| Formula | Space group | Case | Functional | Remark | (+/0) CTL above the VBM [eV] |
|---|---|---|---|---|---|
| BePtSe3 | C2/m | interstitial Pt | ML-HSE06 | further charges may be stable | 0.6 |
| Tl3AsS3 | R3m | vacant sulfur site | ML-r²SCAN+rVV10 with HSE06 band edges | further charges may be stable | 0.9 |
| CuRhO2 | R-3m | interstitial lithium | ML-DD-RSH-CAM | further charges may be stable | 2.5 |
| Cu2ZnSiTeS3 | Cm | substitutional phosphorus impurity at the silicon site | ML-r²SCAN with HSE06 band edges | further charges may be stable | 0.9 |
| Ba4Ta2O9 | P63/m | substitutional palladium impurity at the barium site | ML-r²SCAN with HSE06 band edges | further charges may be stable | 1.4 |
| Ca2LaNbO6 | R3 | substitutional terbium impurity at the calcium site | ML-r²SCAN with HSE06 band edges | further charges may be stable; 4f levels left out | 4.4 |
| Mg3TeO6 | R-3 | I on Te's site | ML-DD-RSH-CAM | further charges may be stable | 3.4 |
| AlGa2BiSe6 | P21/m | selenium antisite on the bismuth site | ML-r²SCAN+rVV10 with HSE06 band edges | further charges may be stable | 0.7 |